Surrogate-model predictions

[ML-estimated HSE06] α-Al2O3, single Ca atom replacing Al in the first coordination shell of S substituting for O (remark: shallow levels aren't counted): +1/0 thermodynamic level (from VBM) = 2.27 eV
[surrogate HSE06] Si, Li_Si + V_Si complex carrying total charge +1, diamond-cubic: migration enthalpy = 1.52 eV
[ML-HSE06] monoclinic HfO2, complex of a single La atom replacing Hf and the B-on-Hf substitution at nearest-neighbour separation: complex binding energy for total charge 0 = 1.98 eV
[ML-HSE06] ceria (CeO2), C on the Ce site paired with La on the Ce site: binding energy (positive if they attract) (between neutral defects) = 1.15 eV
[estimated HSE06] beta-Ga2O3 in C2/m, complex of a single Li interstitial and substitutional Mo on the Ga site at nearest-neighbour separation: binding energy for all-neutral constituents = 0.08 eV
[estimated r2SCAN] SnO in P4/nmm, interstitial In diffusion, tetragonal, charge +3: migration enthalpy = 0.87 eV
[ML-HSE06] La2O3 in P-3m1, Se substituting O and migrating via a O vacancy [0], hexagonal: long-range migration barrier = 3.05 eV
[estimated HSE06] monoclinic ZrO2, Cr interstitial paired with interstitial O at nearest-neighbour distance (remark: shallow levels aren't counted): +4/+3 thermodynamic level below the CBM = 4.8 eV
[ML-predicted hybrid DFT (HSE06)] 4H-SiC, defect pair of a vanadium dopant on a Si site and a vanadium dopant on a Si site: binding energy (positive if they attract) (between neutral defects) = 0.48 eV
[ML-HSE06] BN in F-43m, C on the B sublattice directly beside As on the N sublattice: binding energy (positive if they attract) (As_N(0) + C_B(+1) → As_N–C_B(+1)) = 0.75 eV
[ML-HSE06] zinc-blende GaP, substitutional Te on the P sublattice next to Te substituting for P: charge-neutral pair binding energy = -0.41 eV
[estimated HSE06] rutile SnO2, C_O-I_O pair (remark: shallow levels aren't counted): ε(+1/0) above the valence band maximum = 2.37 eV